ML estimates for possibly hypothetical materials (not calculations):

ML-r2SCAN shifted to the HSE06 gap predicts that AcO8RbS2 (space group P-1) has a η_max of an ideal 0.5 μm thick solar cell (direct transitions only) of 0 %.
ML-r2SCAN+rVV10 shifted to the HSE06 gap gives C6H7N2LiO6 (space group P-1) a η_max of an ideal 0.5 μm thick solar cell (direct transitions only) of 0 %.
ML-r2SCAN shifted to the HSE06 gap gives F10Na3PtSb (space group Cm) a η_max of an ideal 0.5 μm thick solar cell (direct transitions only) of 0 %.
ML-r2SCAN+rVV10 shifted to the HSE06 gap gives Cl10I2Sb3U (space group C2) a η_max of an ideal 0.5 μm thick solar cell (direct transitions only) of 12 %.
ML-r2SCAN shifted to the HSE06 gap+SOC predicts that Bi3F4LuO4 (space group Amm2) has a η_max of an ideal 0.5 μm thick solar cell (direct transitions only) of 0 %.
ML-r2SCAN shifted to the HSE06 gap predicts that CsPbF6 (space group R-3) has a η_max of an ideal 0.5 μm thick solar cell (direct transitions only) of 0 %.
ML-r2SCAN shifted to the HSE06 gap predicts that H5Rb3Zn (space group I4/mcm) has a η_max of an ideal 0.5 μm thick solar cell (direct transitions only) of 0 %.
ML-r2SCAN+rVV10 shifted to the HSE06 gap predicts that C12H11Br2GeN3O2 (space group P-1) has a η_max of an ideal 0.5 μm thick solar cell (direct transitions only) of 7 %.
ML-r2SCAN+rVV10 shifted to the HSE06 gap gives AgZrF5 (space group C2/c) a η_max of an ideal 0.5 μm thick solar cell (direct transitions only) of 0 %.
ML-r2SCAN+U shifted to the HSE06 gap predicts that HfO4V (space group Cmmm) has a η_max of an ideal 0.5 μm thick solar cell (direct transitions only) of 4 %.
ML-r2SCAN shifted to the HSE06 gap predicts that Gd2O5Se2Sn2 (space group I4/mmm) has a η_max of an ideal 0.5 μm thick solar cell (direct transitions only) of 18 %.
ML-r2SCAN shifted to the HSE06 gap predicts that O6RaTeTi (space group P-31c) has a η_max of an ideal 0.5 μm thick solar cell (direct transitions only) of 0 %.
ML-r2SCAN shifted to the HSE06 gap gives Au3LiSe4Zr (space group P-43m) a η_max of an ideal 0.5 μm thick solar cell (direct transitions only) of 28 %.
ML-r2SCAN+rVV10 shifted to the HSE06 gap gives Ca4TiAs4 (space group P42/nmc) a η_max of an ideal 0.5 μm thick solar cell (direct transitions only) of 25 %.
ML-r2SCAN shifted to the HSE06 gap gives B6BaHfMg6O18 (space group P2) a η_max of an ideal 0.5 μm thick solar cell (direct transitions only) of 0 %.
ML-r2SCAN+U shifted to the HSE06 gap predicts that AlF6Sc (space group Pm) has a η_max of an ideal 0.5 μm thick solar cell (direct transitions only) of 0 %.